| Compound | Space group | Case | Method | Remark | Result |
|---|---|---|---|---|---|
| Sc on ZnS(001) | - | - | ML-DFT-r2SCAN | - | specific interfacial energy -3.08 J/m² |
| BCu4In3Sb8 | C2, #5 | - | ML-DFT-r2SCAN | - | ΔH_f 0.02 eV per atom |
| TiP on AlGaSb2(110) | - | - | ML-DFT-r2SCAN | - | specific interfacial energy 1.30 J/m² |
| In0.25Ga0.75As0.75Sb0.25/In0.6875Ga0.3125As0.6875Sb0.3125 on InP(001) | - | - | ML-HSE06 + spin-orbit coupling | this method failed a lab check | valence band offset (first layer relative to the second layer) -0.20 eV |
| B6Ba2CdO12 | R-3, #148 | - | ML-DFT-r2SCAN | without LO-TO splitting | highest optical phonon frequency at Γ 1524 cm^-1 |
| BaNa2Sb12V2 | Im-3, #204 | - | ML-DFT-r2SCAN | - | plasma frequency ω_p 1.62 eV |
| MgMnO3 | Cmcm, #63 | - | ML-DFT-r2SCAN | - | ΔH_f -2.35 eV per atom |
| In2O5Si(100) | Pbcm, #57 | from the bulk band edges | ML-DFT-HSE06 | - | ionisation energy 8.23 eV |
| Mg5Sc10BTe7 | C2/c | - | ML-r2SCAN+rVV10 | - | ΔH_f -0.86 eV per atom |
| CoVSe4 | P2/m | - | ML-r2SCAN+rVV10 | - | plasma frequency ω_p 2.42 eV |
| Ag3Ba8KO24Te4 | P1, #1 | at T = 300 K | ML-r2SCAN+U | - | κ_lat without phonon-isotope scattering 0.98 W m⁻¹ K⁻¹ |
| ScOF (scandium oxyfluoride) | Fddd, #70 | - | ML-DFT-r2SCAN | - | effective mass of a hole (m*_h) 2.25 m₀ |